ML estimates for materials that may not exist (not calculations)

ML-r²SCAN predicts that cobalt-iron-boron metallic glass (74 at.% Co, 13 at.% Fe and 13 at.% B) (remark: a learned potential made the glass) has a formation energy relative to the pure elements of 0.06 eV/atom.

ML-HSE06 predicts that a Mo<sub>Ir</sub> center in iridium(III) iodide [#148] (remark: further charges may be stable) has a transition level ε(0/+) measured from the VBM of 0.26 eV.

ML-r2SCAN+U gives Ca<sub>3</sub>Mo<sub>2</sub>O<sub>9</sub> [#167] a high-frequency relative permittivity of 4.04.

ML-r2SCAN+rVV10 predicts that La<sub>3</sub>BiO<sub>3</sub> [#136] has a m<sub>h</sub>* of 0.35 m_e.

ML-r²SCAN predicts that Ba<sub>2</sub>Sr<sub>6</sub>Al<sub>3</sub>ZnN<sub>4</sub> [#63] has a predicted electronic band gap of 0.00 eV.

ML-r²SCAN gives Fe4Ni2Pt [Cmmm] a shear modulus G of 78 GPa.

ML-r2SCAN+rVV10 with HSE06 band edges gives Mo(110) on K-terminated KMgF<sub>3</sub>(001) a φ<sub>Bn</sub> of 5.24 eV.

ML-r2SCAN with HSE06 band edges predicts that F on O's site in BaBiO3 [P21/c] (in the growth that favours it most) (remark: further charges may be stable) has a defect formation energy E^f for a mid-gap Fermi level of 0.61 eV.

ML-r²SCAN gives Pt on GaP(001) an interface energy of -0.78 J/m^2.

ML-HSE06 predicts that O vacancy in LaOF [P21/c] (remark: further charges may be stable) has a transition level ε(0/+) measured from the VBM of 4.62 eV.

ML-r2SCAN+D3 gives amorphous Se27Si14Te59 (remark: a learned potential made the glass) an energy of formation (E<sub>form</sub>) of -0.03 eV/atom.

ML-r²SCAN gives the Sn<sub>4</sub>Rh<sub>3</sub>Ca(111) surface [#25] a surface energy per unit area of 1.03 J/m^2.

ML-r2SCAN with HSE06 band edges gives the AuGa<sub>2</sub>/Si(111) metal-semiconductor junction, with segregated Sn (remark: this method failed a lab check) a φ<sub>Bn</sub> of 0.66 eV.

ML-HSE06+D3 predicts that Cd<sub>5</sub>Mg(OH)S<sub>5</sub>Br [#6] has a predicted electronic band gap of 2.34 eV.

ML-HSE06 gives PrTiO3 [Pnma] a ΔH<sub>f</sub> of -3.38 eV/atom.

ML-r2SCAN+rVV10 with HSE06 band edges gives the BiOI monolayer/Sn(100) interface (remark: this method failed a lab check) a φ<sub>Bn</sub> of -0.34 eV.